Machine-learning estimates, not calculations

ML-estimated HSE06 gives Pt on Si's site next to interstitial Cr in 4H-SiC (P63mc) (remark: shallow levels aren't counted) a (2+/+) charge transition level above the VBM of 0.34 eV.
surrogate HSE06 gives S on O's site next to Sr on Si's site in α-quartz SiO2 (P3221) (remark: shallow levels aren't counted) a (−/2−) charge transition level above the VBM of 4.61 eV.
ML-estimated HSE06 predicts that Mn on Hf's site next to Sn on Hf's site in HfO2 (Pca21) (remark: shallow levels aren't counted) has a (0/−) charge transition level above the VBM of 2.14 eV.
ML-predicted HSE06 predicts that a vacancy of Al next to interstitial N in wurtzite AlN (P63mc) (remark: shallow levels aren't counted) has a (+/0) charge transition level above the VBM of 1.67 eV.
surrogate HSE06 predicts that Li at the Al position complexed with the Ni interstitial (Li_Al–Ni_i) in corundum (Al2O3) (remark: shallow levels aren't counted) has a (−/2−) charge transition level above the VBM of 5.46 eV.
ML-predicted HSE06 predicts that a vacancy of Ga next to interstitial Li in wurtzite GaN (P63mc) (remark: shallow levels aren't counted) has a (+/0) charge transition level above the VBM of 0.67 eV.
ML-HSE06 gives the H interstitial complexed with the Mn interstitial (H_i–Mn_i) in cubic GaAs (remark: shallow levels aren't counted) a (2+/+) charge transition level above the VBM of 0.05 eV.
ML-predicted HSE06 predicts that Ni at the Ga position complexed with Zn at the Ga position (Ni_Ga–Zn_Ga) in β-Ga2O3 (remark: shallow levels aren't counted) has a (+/0) charge transition level above the VBM of 0.85 eV.
ML-HSE06 gives an Al substitutional complexed with a Zn substitutional (Al_Si–Zn_Si) in diamond cubic Si (remark: shallow levels aren't counted) a (0/−) charge transition level above the VBM of 0.28 eV.
estimated HSE06 predicts that Sr on Si's site next to interstitial Li in beta-Si3N4 (P63/m) (remark: shallow levels aren't counted) has a (2+/+) charge transition level above the VBM of 0.04 eV.
ML-estimated HSE06 gives As on Zr's site next to Cd on Zr's site in monoclinic ZrO2 (P21/c) (remark: shallow levels aren't counted) a (2+/+) charge transition level above the VBM of 0.25 eV.
estimated HSE06 predicts that Ba at the Zn position complexed with P at the Zn position (Ba_Zn–P_Zn) in wurtzite ZnO (remark: shallow levels aren't counted) has a (3+/+) charge transition level above the VBM of 1.71 eV.
estimated HSE06 predicts that an O vacancy complexed with the Na interstitial (V_O–Na_i) in sinoite (Si2N2O) (remark: shallow levels aren't counted) has a (3+/+) charge transition level above the VBM of 0.44 eV.
ML-HSE06 gives Lu at the Hf position complexed with a Zr interstitial (Lu_Hf–Zr_i) in HfZrO4 (Pc, No. 7) (alloy in an ordered configuration) (remark: shallow levels aren't counted) a (0/−) charge transition level above the VBM of 4.6 eV.
ML-estimated HSE06 gives a S substitutional complexed with the Li interstitial (S_Ge–Li_i) in diamond-cubic Ge (remark: shallow levels aren't counted) a (+/−) charge transition level above the VBM of 0.73 eV.